Machine-learning estimates, not calculations

At the surrogate r²SCAN+rVV10 level, a TiRe(100)/BaGeF₆(11-20) stack (remark: this method failed a lab check: work of separation) shows a separation work of 0.85 J/m^2.